Surrogate-model predictions

C (space group Fd-3m, No. 227), vacancy-mediated vanadium diffusion on the C sublattice, diamond-cubic, 1- charge state / surrogate hybrid DFT (HSE06) / migration barrier 7.59 eV
Hf1 O4 Si1 (space group I4_1/amd, No. 141), migration of the As_O–V_O pair, zircon-type, 1+ charge state / ML-predicted DFT (r2SCAN) / migration barrier 2.67 eV
ZrO2 (zirconium oxide) (space group P4_2/nmc, No. 137), interstitial C (C_i) diffusion, tetragonal, 2+ charge state / estimated DFT (r2SCAN) / migration barrier 1.24 eV
C1 Si1 (space group F-43m, No. 216), migration of the Co_C–V_C pair, 3C, 1- charge state / estimated hybrid DFT (HSE06) / migration barrier 5.02 eV
LaAlO3 (space group R-3c), Mo migration by the interstitial mechanism, rhombohedral, charge +4 / estimated DFT (r2SCAN) / migration barrier 2.82 eV
MgO (magnesium oxide) (space group Fm-3m, No. 225), interstitial Cd (Cd_i) diffusion, rock-salt, neutral charge state / ML-predicted hybrid DFT (HSE06) / migration barrier 0.82 eV
Y3Al5O12 (yttrium aluminum oxide) (space group Ia-3d, No. 230), migration of the C_O–V_O pair, garnet, 2- charge state / ML-DFT (r2SCAN) / migration barrier 3.49 eV
AlN (space group P63mc), vanadium migration by the interstitial mechanism, wurtzite, charge +1 / surrogate hybrid DFT (HSE06) / migration barrier 2.42 eV
Si (space group Fd-3m, No. 227), interstitial Co (Co_i) diffusion, diamond-cubic, 2+ charge state / ML-estimated DFT (r2SCAN) / migration barrier 0.6 eV
Ge1 O2 (space group P4_2/mnm, No. 136), interstitial P (P_i) diffusion, rutile, 1+ charge state / ML-estimated hybrid DFT (HSE06) / migration barrier 1.69 eV
Ge (space group Fd-3m), Ni migration by the vacancy mechanism, diamond-cubic, on Ge's site, paired with a vacancy of Ge, charge +1 / ML-estimated DFT (r2SCAN) / migration barrier 0.84 eV
NiSi2 (nickel silicide) (space group Fm-3m, No. 225), migration of the Se_Si–V_Si pair, fluorite-type / estimated DFT (r2SCAN) / migration barrier 1.59 eV
Y2O3 (yttrium oxide) (space group Ia-3, No. 206), interstitial Cl (Cl_i) diffusion, bixbyite, 3+ charge state / ML-estimated DFT (r2SCAN) / migration barrier 1.96 eV
ordered Si0.5Ge0.5 (space group F-43m, No. 216), interstitial S (S_i) diffusion, ordered zinc-blende, 2+ charge state / ML-estimated hybrid DFT (HSE06) / migration barrier 1.57 eV
InP (indium phosphide) (space group F-43m, No. 216), interstitial N (N_i) diffusion, zinc-blende, 2+ charge state / surrogate hybrid DFT (HSE06) / migration barrier 1.67 eV
GaSb (space group F-43m), Si migration by the vacancy mechanism, zinc-blende, on Ga's site, paired with a vacancy of Ga, charge -1 / estimated DFT (r2SCAN) / migration barrier 1.72 eV
ordered In0.5Ga0.5As (space group P-4m2, No. 115), interstitial Sn (Sn_i) diffusion, ordered zinc-blende, 4+ charge state / ML-predicted hybrid DFT (HSE06) / migration barrier 1.52 eV
Ga2O3 (gallium oxide) (space group C2/m, No. 12), migration of the La_Ga–V_Ga pair, β-phase, 3- charge state / surrogate hybrid DFT (HSE06) / migration barrier 2.34 eV
ZnO (zinc oxide) (space group P6_3mc, No. 186), migration of the Fe_Zn–V_Zn pair, wurtzite, 1- charge state / estimated DFT (r2SCAN) / migration barrier 1.12 eV
CoSi2 (cobalt silicide) (space group Fm-3m, No. 225), migration of the Ag_Si–V_Si pair, fluorite-type / ML-predicted DFT (r2SCAN) / migration barrier 1.81 eV
ZnTe (zinc telluride) (space group F-43m, No. 216), interstitial Ru (Ru_i) diffusion, zinc-blende, neutral charge state / ML-estimated DFT (r2SCAN) / migration barrier 0.91 eV
SnO2 (tin oxide) (space group P4_2/mnm, No. 136), migration of the Be_Sn–V_Sn pair, rutile, 6- charge state / ML-estimated DFT (r2SCAN) / migration barrier 1.89 eV
GaP (space group F-43m), Br migration by the vacancy mechanism, zinc-blende, on P's site, paired with a vacancy of P, charge +1 / ML-predicted hybrid DFT (HSE06) / migration barrier 2.86 eV
Al2O3 (space group R-3c), Mn migration by the vacancy mechanism, corundum, on Al's site, paired with a vacancy of Al, charge -1 / surrogate DFT (r2SCAN) / migration barrier 2.93 eV
AlAs (aluminum arsenide) (space group F-43m, No. 216), interstitial Zr (Zr_i) diffusion, zinc-blende, 1+ charge state / ML-predicted DFT (r2SCAN) / migration barrier 2.11 eV
O2 Si1 (space group P3_221, No. 154), interstitial S (S_i) diffusion, α-quartz, 2+ charge state / ML-hybrid DFT (HSE06) / migration barrier 0.97 eV
CdTe (space group F-43m), La migration by the interstitial mechanism, zinc-blende, charge +3 / ML-estimated hybrid DFT (HSE06) / migration barrier 1.14 eV
YOF (space group R-3m), Hf migration by the vacancy mechanism, rhombohedral, on Y's site, paired with a vacancy of Y, charge -2 / estimated DFT (r2SCAN) / migration barrier 3.33 eV
MoS2 (molybdenum sulfide) (space group P6_3/mmc, No. 194), interstitial W (W_i) diffusion, bulk 2H, 3+ charge state / ML-estimated hybrid DFT (HSE06) / migration barrier 1.55 eV
CaF2 (calcium fluoride) (space group Fm-3m, No. 225), interstitial Pd (Pd_i) diffusion, fluorite-type, 2+ charge state / estimated DFT (r2SCAN) / migration barrier 1.98 eV
O4 Si1 Zr1 (space group I4_1/amd, No. 141), interstitial Ta (Ta_i) diffusion, zircon-type, 5+ charge state / surrogate hybrid DFT (HSE06) / migration barrier 1.13 eV
N4 Si3 (space group P6_3/m, No. 176), interstitial Sb (Sb_i) diffusion, β-phase, 1- charge state / ML-estimated DFT (r2SCAN) / migration barrier 0.32 eV